{"compound": "(Sc2O3)0.655(Al2O3)0.164(SiO2)0.182 glass", "method": "ML-hybrid DFT (HSE06)", "remark": "a learned potential made the glass", "predicted electronic band gap taking tail states into account [eV]": 5.25}